Learned estimates of DFT results for possibly hypothetical materials (not first-principles results):

[ML-r²SCAN+rVV10 shifted to the HSE06 gap] TaBa3Sb3O [Pnma, #62]: photovoltaic efficiency limit of a 0.5 μm film from direct optical transitions = 27 %
[ML-r²SCAN+U+rVV10 shifted to the HSE06 gap] Mo2Tl3Cl9 [P63/mmc, #194]: photovoltaic efficiency limit of a 0.5 μm film from direct optical transitions = 1 %
[ML-r²SCAN+rVV10 shifted to the HSE06 gap] C11H7ClO3 [P-1, #2]: photovoltaic efficiency limit of a 0.5 μm film from direct optical transitions = 1 %
[ML-r²SCAN+U shifted to the HSE06 gap] Ba2ScAl3O8 [R-3m]: photovoltaic efficiency limit of a 0.5 μm film from direct optical transitions = 0 %
[ML-r²SCAN shifted to the HSE06 gap] Mg3Al2S6 [R3]: photovoltaic efficiency limit of a 0.5 μm film from direct optical transitions = 0 %
[ML-r²SCAN shifted to the HSE06 gap] PbAl2S4 [Cccm]: photovoltaic efficiency limit of a 0.5 μm film from direct optical transitions = 1 %
[ML-r²SCAN+rVV10 shifted to the HSE06 gap] LiAlGa6H17 [P-1]: photovoltaic efficiency limit of a 0.5 μm film from direct optical transitions = 0 %
[ML-r²SCAN+rVV10 shifted to the HSE06 gap] CuC5AuH3Br4 [P-1, #2]: photovoltaic efficiency limit of a 0.5 μm film from direct optical transitions = 15 %